Predictions of a model fitted to DFT (not first-principles results)

Within ML-r²SCAN, a-Si-Sr-O-N (cation ratio Si:Sr = 90:10, N/(N+O) = 0.5) (remark: a learned potential made the glass) is found to have a static relative permittivity of 7.32. amorphous tin indium hafnium aluminum oxide (In/(Sn+In+Hf+Al) = 0.09, Hf/(Sn+In+Hf+Al) = 0.06, Al/(Sn+In+Hf+Al) = 0.05) was studied in ML-r²SCAN (remark: a learned potential made the glass), where its static relative permittivity equals 14.8. Within ML-r²SCAN, amorphous Si30Al27Ni21Ta22 oxide (remark: a learned potential made the glass) is found to have a static relative permittivity of 8.5. Within ML-r²SCAN, a-Al-Hf-O-N (cation ratio Al:Hf = 54:46, N/(N+O) = 0.18) (remark: a learned potential made the glass) is found to have a static relative permittivity of 14.6. Within ML-r²SCAN, amorphous Ge30Sn36S34 (remark: a learned potential made the glass) is found to have a static relative permittivity of 29.8. Within ML-r²SCAN, a-C–N (15 at.% C and 85 at.% N, ρ = 2.199 g/cm³) (remark: a learned potential made the glass) is found to have a static relative permittivity of 6.80. amorphous N62Si38 at 2.738 g/cm³ was studied in ML-r²SCAN (remark: a learned potential made the glass), where its static relative permittivity equals 7.9. amorphous tellurium titanium oxide (Ti/(Te+Ti) = 0.28) was studied in ML-r²SCAN (remark: a learned potential made the glass), where its static relative permittivity equals 24.1. amorphous Zr45Fe40Ti15 oxide was studied in ML-r²SCAN (remark: a learned potential made the glass), where its static relative permittivity equals 21.5. Within ML-r²SCAN, a-Si<sub>0.808</sub>N<sub>0.192</sub>:H (27 at.% H, ρ = 2.093 g/cm³) (remark: a learned potential made the glass) is found to have a static relative permittivity of 11.0. amorphous Mo51Si34B15 oxide was studied in ML-r²SCAN (remark: a learned potential made the glass), where its static relative permittivity equals 7.24. Within ML-r²SCAN, a-SnZnWInO<sub>x</sub> (Sn:Zn:W:In = 38:30:19:13) (remark: a learned potential made the glass) is found to have a static relative permittivity of 14.9. a-W-Zr-Si-La-O-N (cation ratio W:Zr:Si:La = 33:29:23:15, N/(N+O) = 0.35) was studied in ML-r²SCAN (remark: a learned potential made the glass), where its static relative permittivity equals 18.1. a-PbBiWBaO<sub>x</sub> (Pb:Bi:W:Ba = 69:19:7:5) was studied in ML-r²SCAN (remark: a learned potential made the glass), where its static relative permittivity equals 19.8. Within ML-r²SCAN, a-Sn–Si–Se (13 at.% Sn, 36 at.% Si and 51 at.% Se) (remark: a learned potential made the glass) is found to have a static relative permittivity of 11.7. Within ML-r²SCAN, a-SnGaInSiO<sub>x</sub> (Sn:Ga:In:Si = 37:24:23:16) (remark: a learned potential made the glass) is found to have a static relative permittivity of 12.4.